Learned estimates of DFT results for materials that may not exist (not simulated directly)

trigonal OsTlNa2Br8 (space group P31m) by ML-HSE06 → high-frequency dielectric constant 4.4
triclinic AuAc3O6 (space group P-1) by ML-r2SCANh → high-frequency dielectric constant 4.3
orthorhombic VGd3O7 (space group Cmcm) by ML-HSE06, on the structure from r2SCAN → high-frequency dielectric constant 4.9
Ba2SrBi2 (space group Cmc21) by ML-HSE06 → high-frequency dielectric constant 8
monoclinic NbCuO4 (space group P2_1/m) by ML-HSE06 → high-frequency dielectric constant 6.7
hexagonal Nb2K4O7 (space group P6_3/mmc) by ML-HSE06 → high-frequency dielectric constant 2.6
rhombohedral BaCN2 (barium cyanamide) (space group R-3m) by ML-r2SCANh → high-frequency dielectric constant 3.0
monoclinic LaP3F2 (space group P2_1/m) by ML-r2SCANh → high-frequency dielectric constant 5.8
orthorhombic Zn3Te2SN6 (space group Amm2) by ML-HSE06 → high-frequency dielectric constant 6.0
Ca2BeSi2O7 (space group P-421m) by ML-r²SCAN → high-frequency dielectric constant ε_∞ (r2SCAN) 2.9
orthorhombic InYZnTe4 (space group Imma) by ML-HSE06 → high-frequency dielectric constant 9
Sr3MnSi2O8 (space group P-3m1) by ML-r2SCAN+U and HSE06 → high-frequency dielectric constant 3.1
rhombohedral Y6TeO12 (space group R-3) by ML-r²SCAN → high-frequency dielectric constant ε_∞ (r2SCAN) 3.9
monoclinic TePdPbS2O10 (space group C2/m) by ML-r²SCAN → high-frequency dielectric constant 4.0
RuTa2O7 (space group Pmmm) by ML-r2SCANh → high-frequency dielectric constant 6.7
cubic As2S3 (diarsenic trisulfide) (space group Ia-3) by ML-r²SCAN → high-frequency dielectric constant ε_∞ (r2SCAN) 6.1
BaAlO(BO3) (space group Cccm) by ML-HSE06 → high-frequency dielectric constant 2.6
K2WO4 (space group R3) by ML-r²SCAN → high-frequency dielectric constant 2.5
hexagonal La2Li9As5 (space group P6_3mc) by ML-r²SCAN → high-frequency dielectric constant ε_∞ (r2SCAN) 9
orthorhombic ZrMgCe2Li4N6 (space group Pnma) by ML-r²SCAN → high-frequency dielectric constant ε_∞ (r2SCAN) 7.6
In5Ga3N8 (space group P-4) by ML-r²SCAN → high-frequency dielectric constant 7.8
Mg3Al6SiP4Se8 (space group P2) by ML-r²SCAN → high-frequency dielectric constant ε_∞ (r2SCAN) 5.7
orthorhombic ordered W0.5Mo0.5SeS (space group Pmc2_1) by ML-HSE06 → high-frequency dielectric constant 11
LiSi2BN4 (space group I-4) by ML-r²SCAN → high-frequency dielectric constant 4.4